{"formula": "amorphous Mg46Mo37La10Al7 oxide", "xc": "ML-r2SCAN", "remark": "a learned potential made the glass", "static dielectric constant": 13.5}
{"formula": "Al0.54Si0.3Hf0.08B0.08O1.19N0.33 glass", "xc": "ML-r2SCAN", "remark": "a learned potential made the glass", "static dielectric constant": 8.3}
{"formula": "Bi2O3-TeO2 glass (34.2 mol% Bi2O3, balance TeO2)", "xc": "ML-r2SCAN", "remark": "a learned potential made the glass", "static dielectric constant": 26.0}
{"formula": "amorphous Co70Nb30 oxynitride with 19% N", "xc": "ML-r2SCAN", "remark": "a learned potential made the glass", "static dielectric constant": 19.1}
{"formula": "SnO2-WO3-In2O3 glass (25.8 mol% WO3 and 3.1 mol% In2O3, balance SnO2)", "xc": "ML-r2SCAN", "remark": "a learned potential made the glass", "static dielectric constant": 14.1}
{"formula": "In2O3-SiO2-SnO2-ZnO glass (27.1 mol% SiO2, 20 mol% SnO2 and 10 mol% ZnO, balance In2O3)", "xc": "ML-r2SCAN", "remark": "a learned potential made the glass", "static dielectric constant": 13.4}
{"formula": "Al2O3-doped TiO2 glass (22.7 mol% Al2O3)", "xc": "ML-r2SCAN", "remark": "a learned potential made the glass", "static dielectric constant": 20.6}
{"formula": "S81Ta19 glass", "xc": "ML-r2SCAN", "remark": "a learned potential made the glass", "static dielectric constant": 9.5}
{"formula": "Se45As32Sb23 glass", "xc": "ML-r2SCAN", "remark": "a learned potential made the glass", "static dielectric constant": 19.2}
{"formula": "Bi2O3-doped HfO2 glass (2.6 mol% Bi2O3)", "xc": "ML-r2SCAN", "remark": "a learned potential made the glass", "static dielectric constant": 19.9}
{"formula": "amorphous Ag14Ge14Si15Se57", "xc": "ML-r2SCAN", "remark": "a learned potential made the glass", "static dielectric constant": 12.4}
{"formula": "amorphous Nb39Ta37Si16Sn8 oxide", "xc": "ML-r2SCAN", "remark": "a learned potential made the glass", "static dielectric constant": 15.9}
{"formula": "amorphous Ge34Sb21Se45", "xc": "ML-r2SCAN", "remark": "a learned potential made the glass", "static dielectric constant": 23.3}
{"formula": "Si0.7P0.3O0.86N0.86 glass", "xc": "ML-r2SCAN", "remark": "a learned potential made the glass", "static dielectric constant": 6.21}
{"formula": "Ga0.88In0.12O1.5 glass", "xc": "ML-r2SCAN", "remark": "a learned potential made the glass", "static dielectric constant": 11.8}
{"formula": "Ga0.45In0.28Zn0.27O1.365 glass", "xc": "ML-r2SCAN", "remark": "a learned potential made the glass", "static dielectric constant": 13.3}
{"formula": "S55Se26Sb19 glass", "xc": "ML-r2SCAN", "remark": "a learned potential made the glass", "static dielectric constant": 12.5}
{"formula": "SnO2-Ga2O3 glass (33.3 mol% Ga2O3, balance SnO2)", "xc": "ML-r2SCAN", "remark": "a learned potential made the glass", "static dielectric constant": 13.3}
{"formula": "MgO-PbO-TiO2 glass (26 mol% PbO and 17 mol% TiO2, balance MgO)", "xc": "ML-r2SCAN", "remark": "a learned potential made the glass", "static dielectric constant": 16.8}
{"formula": "amorphous Al51Sr28Si21 oxide", "xc": "ML-r2SCAN", "remark": "a learned potential made the glass", "static dielectric constant": 8.5}
{"formula": "Sc2O3-Ta2O5-MgO glass (34.2 mol% Ta2O5 and 29.1 mol% MgO, balance Sc2O3)", "xc": "ML-r2SCAN", "remark": "a learned potential made the glass", "static dielectric constant": 19.0}
{"formula": "Ga35S26Te23Sb16 glass", "xc": "ML-r2SCAN", "remark": "a learned potential made the glass", "static dielectric constant": 18.1}
{"formula": "Ta2O5-Ga2O3-Bi2O3 glass (30 mol% Ga2O3 and 2 mol% Bi2O3, balance Ta2O5)", "xc": "ML-r2SCAN", "remark": "a learned potential made the glass", "static dielectric constant": 15.2}
{"formula": "amorphous Ge25P10As53Te12", "xc": "ML-r2SCAN", "remark": "a learned potential made the glass", "static dielectric constant": 20.5}